According to ML-DFT (r2SCAN), ordered Cs$_{1.5}$K$_{0.5}$S (space group R$\bar{3}$c) has a r2SCAN high-frequency relative permittivity of 3.4.
At the ML-hybrid DFT (HSE06) level, BiMnNbO$_5$ (space group P$\bar{1}$) shows an electronic dielectric constant of 4.1.
According to ML-DFT (r2SCAN), Li$_2$SrGeS$_4$ (space group I$\bar{4}$2m) has an electronic dielectric constant of 4.6.
According to ML-DFT (r2SCAN), CdAl4As4S (space group I-4) has a r2SCAN high-frequency relative permittivity of 8.0.
According to ML-hybrid DFT (HSE06), Rb$_2$La$_2$Ti$_3$O$_{10}$ (space group I4/mmm) has an electronic dielectric constant of 4.3.
According to ML-DFT (r2SCAN), InSbS$_3$ (space group P2$_1$/m) has a r2SCAN high-frequency relative permittivity of 9.
At the ML-DFT (r2SCAN) level, BeAl$_{14}$P$_8$O$_{42}$ (space group C2) shows a r2SCAN high-frequency relative permittivity of 2.4.
According to ML-HSE06, on the structure from r2SCAN+U, H$_2$V$_5$O$_{13}$ (space group I4mm) has an electronic dielectric constant of 3.9.
At the ML-DFT (r2SCAN) level, LiYO2 (space group P4/nmm) shows a r2SCAN high-frequency relative permittivity of 3.6.
At the ML-DFT (r2SCAN) level, ZrSnS$_3$ (space group Pnma) shows a r2SCAN high-frequency relative permittivity of 9.
According to ML-hybrid DFT (HSE06), Hg(N3)2 (space group P21/c) has an electronic dielectric constant of 3.4.
At the ML-DFT (r2SCAN) level, Si33C31 (space group P-43m) shows a r2SCAN high-frequency relative permittivity of 6.9.